## a-Fe-B-Nb (34 at.% B and 9 at.% Nb, balance Fe)
ML-r2SCAN results
remark: a learned potential made the glass; the modulus is about 15% above a fully relaxed glass's
Young's modulus: 208 GPa